ML estimates for possibly hypothetical materials (not simulated directly):

Task: estimate the ML-DFT-r2SCAN result for a $\mathrm{Va_{Ba}}^{0}$ center in tetragonal Rh$_2$BaSb$_2$ in P4/nmm, #129 (under barium-rich conditions).
Answer: formation energy 3.78 eV

Task: estimate the ML-DFT-r2SCAN result for a $\mathrm{Va_{Ga}}^{0}$ center in cubic Ga$_7$Pd$_3$ in Im$\bar{3}$m, #229 (under gallium-rich conditions).
Answer: formation energy 1.37 eV